ML estimates for known or invented materials (not calculations)

With ML-r2SCAN+rVV10, we obtain for Ba2SbBr [C2221] an effective mass of holes of 1.54 m0. Calculations on AlScAg2O4 [P-3m1] with ML-r2SCAN, averaged at 300 K, over all directions yield an average hole effective mass of 1.99 m0. With ML-r2SCAN+rVV10, we obtain for RbScAs2Se4S3 [C2] an effective mass of holes of 1.42 m0. Calculations on Y2Ba2S5 [Pmc21] with ML-r2SCAN yield an effective mass of holes of 1.16 m0. Calculations on K2ZnMnF6 [Fm-3m] with ML-r2SCAN+U yield an effective mass of holes of 1.98 m0. Calculations on Gd3SbF14 [Cmc21] with ML-r2SCAN+rVV10 yield an effective mass of holes of 18.2 m0. With ML-r2SCAN, we obtain for ordered Li0.5Rb0.5Sc2S4 [P2/c] an effective mass of holes of 1.28 m0. Calculations on MnCa2S3 [Pnma] with ML-r2SCAN yield an effective mass of holes of 4.4 m0.